# Predictions of a model fitted to DFT for known or invented materials (not simulated directly)

| Crystal | Symmetry | Method | Enthalpy of formation [eV per atom] |
|---|---|---|---|
| orthorhombic Bi₃Er₅ | Pnma | ML-r²SCAN+rVV10 | -0.82 |
| Rb2Sb2O(NO4)2 | P21212 | ML-r²SCAN | -1.13 |
| monoclinic VCrNiO₅ | P2₁/c | ML-r²SCAN | -2.16 |
| orthorhombic MoInO₃ | Pna2₁ | ML-r²SCAN+rVV10 | -1.87 |
| Sc2PtZn3 | Fmmm | ML-r²SCAN | -0.66 |
| orthorhombic GaMg₂CuS₄ | Pmn2₁ | ML-rev-vdW-DF2 | -1.02 |
| tetragonal Pt₅IrScSi₂ | P4/mmm | ML-r²SCAN | -0.81 |
| Ag4Al3 | C2/m | ML-r²SCAN | 0.00 |
| orthorhombic AlYGd | Pnma | ML-r²SCAN | -0.32 |
| monoclinic Sc₆Ga₅Ag | C2/m | ML-r²SCAN | -0.57 |
| tetragonal C₂H₂CaO₄ | P4₃2₁2 | ML-r²SCAN+rVV10 | -1.59 |
| triclinic W₂Fe₄In₃Mn₄HoO₂₂ | P1 | ML-r²SCAN | -2.07 |